Output of a DFT surrogate for known or invented materials.

Calculations on ScMnO4 (space group P21/c) with ML-r²SCAN+rVV10, without spin-orbit coupling, averaged at 300 K, over all directions yield a ⟨m_h*⟩ of 2.9 m_0.